- AlNaRb2F6 (R-3m): ML-DFT (r2SCAN) ZPVE 48 meV atom⁻¹
- Zn2YLaAs2O2 (P4mm): ML-DFT (r2SCAN) ZPVE 38 meV atom⁻¹
- HfCuRbSe2Te (Cmcm): ML-DFT (r2SCAN) ZPVE 21 meV atom⁻¹
- Sr4BiAsO (C2221): ML-r2SCAN+rVV10 ZPVE 25 meV atom⁻¹
- MoScO4F (C2/m): ML-DFT (r2SCAN) ZPVE 69 meV atom⁻¹
- Pd6Ta7 (R-3m): ML-DFT (r2SCAN) ZPVE 26 meV atom⁻¹
- NdAl2O5 (Pbam): ML-r2SCAN+U ZPVE 78 meV atom⁻¹
- V2LiTe4 (Imma): ML-r2SCAN+rVV10 ZPVE 27 meV atom⁻¹